{"compound": "α-CaF2 (111)/monoclinic bismuth vanadate (010) junction", "method": "ML-r2SCAN+rVV10 with HSE06 band edges", "VBO (CaF2 − BiVO4) [eV]": -2.45}
{"compound": "tetragonal Cs2HgO2 (101)/tetragonal lithium cyanamide (213) junction, coincidence cell 2", "method": "ML-r2SCAN+rVV10 with HSE06 band edges", "VBO (Cs2HgO2 − Li2CN2) [eV]": 0.19}